Surrogate-model predictions

surrogate r²SCAN+rVV10 predicts that Ca(001) bonded to spinel-structured MgGa2O4(001) (remark: this method failed a lab check: a work of adhesion's change between two substrates) has an ideal work of separation (W_sep) of 1.3 J/m².
surrogate r²SCAN+rVV10 gives RuO2(100) deposited on Mo3B2(201) a separation work of 3.88 J/m².
surrogate r²SCAN+rVV10 gives cubic C(110) deposited on CuBSe2(110) a separation work of 1.16 J/m².
surrogate r²SCAN+rVV10 predicts that HfC(100) deposited on PtSb(10-10) has a separation work of 1.04 J/m².
surrogate r²SCAN+rVV10 predicts that Fm-3m AgBr(110) on I-42d ZnSiAs2(101) has a separation work of 0.77 J/m².
surrogate r²SCAN+rVV10 predicts that P63/mcm Zr5Si3(0001) on P4/mmm FePt(001) has a separation work of 4.41 J/m².
surrogate r²SCAN+rVV10 gives Co2MnSi(110) deposited on PtCoO2(01-12) a separation work of 2.76 J/m².
surrogate r²SCAN+rVV10 gives As2Te3(100) deposited on MgBr2(0001) a separation work of 0.17 J/m².